Estimates for ideal, clean interfaces

Fd-3m YIr2(100) on Pm-3m YPt3(110) by ML-r²SCAN+rVV10 => interfacial work of separation 4.1 J/m^2
diniobium carbide (100) [Pnma]/iron(100) [Im-3m] stack by ML-r²SCAN+rVV10 => interfacial work of separation 3.6 J/m^2
Im-3m W(110) on Cmcm Pd3S(110) by ML-r²SCAN+rVV10 => interfacial work of separation 4 J/m^2
Y$_3$TaO$_7$(010) [C222$_1$]/boron nitride (100) [F-43m] stack by ML-r²SCAN+rVV10 => interfacial work of separation 2.8 J/m^2
palladium(111) [Fm-3m]/palladium monogermanide (011) [Pnma] stack by ML-r²SCAN+rVV10 => interfacial work of separation 3.2 J/m^2
potassium cuprate(III) (110) [Cmcm]/gallium nitride (111)A [F-43m] stack by ML-r²SCAN+rVV10 => interfacial work of separation 1.4 J/m^2
BaNbO$_3$(110) [Pm-3m]/silver aluminum selenide (103) [I-42d] stack by ML-r²SCAN+rVV10 (remark: this method failed a lab check: work of separation) => interfacial work of separation 1.3 J/m^2
calcium(110) [Fm-3m]/Pt$_3$Si(10-1) [C2/m] stack by ML-r²SCAN+rVV10 => interfacial work of separation 3.2 J/m^2
platinum diselenide (0001) [P-3m1]/gadolinium antimonide (100) [Fm-3m] stack by ML-r²SCAN+rVV10 => interfacial work of separation 1.2 J/m^2
vanadium nitride (100) [Fm-3m]/copper scandium oxide (11-22) [P6$_3$/mmc] stack by ML-r²SCAN+rVV10 (remark: this method failed a lab check: work of separation) => interfacial work of separation 1.7 J/m^2
scandium antimonide (100) [Fm-3m]/manganese telluride (0001) [P6$_3$/mmc] stack by ML-r²SCAN+rVV10 (remark: this method failed a lab check: work of separation) => interfacial work of separation 0.5 J/m^2
palladium monosilicide (011) [Pnma]/gold(111) [Fm-3m] stack by ML-r²SCAN+rVV10 => interfacial work of separation 2.4 J/m^2